Machine-learning estimates:

With ML-DFT-r2SCAN, we obtain for the Co₃In–HfSiO₄ interface, with 4.5 O/nm² at the interface (remark: a learned potential made the glass; this method failed a lab check) an EWF of 5.0 eV. Calculations on the Ir₃Mo–HfO₂ interface with ML-DFT-r2SCAN (remark: a learned potential made the glass; this method failed a lab check) yield an EWF of 4.5 eV. With ML-DFT-r2SCAN, we obtain for crystalline Ru3Nb on amorphous Al2O3 (remark: a learned potential made the glass; this method failed a lab check) an EWF of 4.5 eV. Calculations on Au3Ti on amorphous ZrO2 with ML-DFT-r2SCAN (remark: a learned potential made the glass; this method failed a lab check) yield an EWF of 4.1 eV. Calculations on the crystalline Ir₃Ru–HfO₂ interface with ML-DFT-r2SCAN (remark: a learned potential made the glass; this method failed a lab check) yield an EWF of 4.9 eV. Calculations on the PtTi–HfSiO₄ interface, with 7 O/nm² at the interface with ML-DFT-r2SCAN (remark: a learned potential made the glass; this method failed a lab check) yield an EWF of 4.7 eV. With ML-DFT-r2SCAN, we obtain for the crystalline CuZn–Al₂O₃ interface, with 7 O/nm² at the interface (remark: a learned potential made the glass; this method failed a lab check) an EWF of 5.3 eV. With ML-DFT-r2SCAN, we obtain for largely disordered Ru3Ir on amorphous HfO2 with 4.5 O/nm² between them (remark: a learned potential made the glass; this method failed a lab check) an EWF of 5.2 eV. Calculations on the crystalline HfIn–ZrO₂ interface with ML-DFT-r2SCAN (remark: a learned potential made the glass; this method failed a lab check) yield an EWF of 3.7 eV. With ML-DFT-r2SCAN, we obtain for the crystalline Zr₃TaC₄–ZrO₂ interface (remark: a learned potential made the glass; this method failed a lab check) an EWF of 4.1 eV. With ML-DFT-r2SCAN, we obtain for the CoCu–ZrO₂ interface (remark: a learned potential made the glass; this method failed a lab check) an EWF of 4.2 eV. Calculations on the Bi₃Tl–HfO₂ interface with ML-DFT-r2SCAN (remark: a learned potential made the glass; this method failed a lab check) yield an EWF of 4.2 eV. Calculations on the ZnPt–Al₂O₃ interface with ML-DFT-r2SCAN (remark: a learned potential made the glass; this method failed a lab check) yield an EWF of 4.4 eV. With ML-DFT-r2SCAN, we obtain for MnTi on amorphous Al2O3 (remark: a learned potential made the glass; this method failed a lab check) an EWF of 3.7 eV. Calculations on the crystalline NbC–SiO₂ interface with ML-DFT-r2SCAN (remark: a learned potential made the glass; this method failed a lab check) yield an EWF of 4.1 eV. With ML-DFT-r2SCAN, we obtain for the LaTi–SiO₂ interface (remark: a learned potential made the glass; this method failed a lab check) an EWF of 3.1 eV. With ML-DFT-r2SCAN, we obtain for crystalline AlSn on amorphous ZrO2 with 2 O/nm² between them (remark: a learned potential made the glass; this method failed a lab check) an EWF of 3.6 eV. Calculations on crystalline Ti3ZrC4 on amorphous HfO2 with 7 O/nm² between them with ML-DFT-r2SCAN (remark: a learned potential made the glass; this method failed a lab check) yield an EWF of 3.8 eV. Calculations on the Ag₃Ti–ZrO₂ interface with ML-DFT-r2SCAN (remark: a learned potential made the glass; this method failed a lab check) yield an EWF of 3.9 eV. With ML-DFT-r2SCAN, we obtain for the TaRh–HfO₂ interface (remark: a learned potential made the glass; this method failed a lab check) an EWF of 4.0 eV. Calculations on the La₃Hf–SiO₂ interface with ML-DFT-r2SCAN (remark: a learned potential made the glass; this method failed a lab check) yield an EWF of 3.1 eV. Calculations on the crystalline Ni₃Ru–HfO₂ interface with ML-DFT-r2SCAN (remark: a learned potential made the glass; this method failed a lab check) yield an EWF of 4.6 eV. With ML-DFT-r2SCAN, we obtain for the Pd₃Cd–SiO₂ interface (remark: a learned potential made the glass; this method failed a lab check) an EWF of 4.4 eV. With ML-DFT-r2SCAN, we obtain for the Zr₃Os–HfO₂ interface, with 7 O/nm² at the interface (remark: a learned potential made the glass; this method failed a lab check) an EWF of 3.5 eV.